ML-r2SCAN+rVV10 predicts that PbSr₇S₈ (Fm3̄m, #225) has a direction-averaged phonon thermal conductivity of the isotopically pure crystal at room temperature from the Boltzmann transport equation with r2SCAN of 3.9 W/m·K.

ML-DFT (r2SCAN) gives CdRb₂SiTe₄ (I4̄2m, #121) (temperature: 300) a direction-averaged phonon thermal conductivity of the isotopically pure crystal at room temperature from the Boltzmann transport equation with r2SCAN of 0.89 W/m·K.

ML-DFT (r2SCAN) predicts that Na7TaFe2W12O30 (R3) (temperature: 300) has a direction-averaged phonon thermal conductivity of the isotopically pure crystal at room temperature from the Boltzmann transport equation with r2SCAN of 4.8 W/m·K.

ML-DFT (r2SCAN) gives ScCa₂PN₄ (P2₁/m, #11) a direction-averaged phonon thermal conductivity of the isotopically pure crystal at room temperature from the Boltzmann transport equation with r2SCAN of 8.4 W/m·K.

ML-r2SCAN+rVV10 gives Cu₃Ag₃P₂S₈ (P1, #1) a direction-averaged phonon thermal conductivity of the isotopically pure crystal at room temperature from the Boltzmann transport equation with r2SCAN of 0.59 W/m·K.

ML-DFT (r2SCAN) predicts that BeRb₂GeS₄ (I4̄, #82) (at 300 K) has a phonon thermal conductivity of the isotopically pure crystal of 1.47 W/m·K.

ML-DFT (r2SCAN) gives Cu₃Cd₂O₄Cl₂ (P3̄m1, #164) (at 300 K) a phonon thermal conductivity of the isotopically pure crystal of 4.5 W/m·K.

ML-DFT (r2SCAN) gives GaBeAsTe (R3̄, #148) (temperature: 300) a direction-averaged phonon thermal conductivity of the isotopically pure crystal at room temperature from the Boltzmann transport equation with r2SCAN of 23.9 W/m·K.

ML-DFT (r2SCAN) gives Fe₆RaBa₃Se₄O₆ (Pbam, #55) (at 300 K) a phonon thermal conductivity of the isotopically pure crystal of 1.80 W/m·K.

ML-DFT (r2SCAN) predicts that AlSrSiN₃ (Cc, #9) (temperature: 300) has a direction-averaged phonon thermal conductivity of the isotopically pure crystal at room temperature from the Boltzmann transport equation with r2SCAN of 19.0 W/m·K.

ML-r2SCAN+rVV10 predicts that HfGeS₄ (Cmc2₁, #36) has a direction-averaged phonon thermal conductivity of the isotopically pure crystal at room temperature from the Boltzmann transport equation with r2SCAN of 10.6 W/m·K.

ML-DFT (r2SCAN) predicts that Ga₂Ca₃As₄ (C2/c, #15) has a direction-averaged phonon thermal conductivity of the isotopically pure crystal at room temperature from the Boltzmann transport equation with r2SCAN of 1.63 W/m·K.

ML-DFT (r2SCAN) gives USrS₄ (Cm, #8) a direction-averaged phonon thermal conductivity of the isotopically pure crystal at room temperature from the Boltzmann transport equation with r2SCAN of 1.99 W/m·K.

ML-r2SCAN+rVV10 predicts that Mo₂Se₃S (P3m1, #156) (temperature: 300) has a direction-averaged phonon thermal conductivity of the isotopically pure crystal at room temperature from the Boltzmann transport equation with r2SCAN of 44 W/m·K.

ML-DFT (r2SCAN) gives SrY2Se4 (Pnma) a direction-averaged phonon thermal conductivity of the isotopically pure crystal at room temperature from the Boltzmann transport equation with r2SCAN of 1.89 W/m·K.

ML-DFT (r2SCAN) gives Zr₄SeS₇ (P3m1, #156) a direction-averaged phonon thermal conductivity of the isotopically pure crystal at room temperature from the Boltzmann transport equation with r2SCAN of 6.7 W/m·K.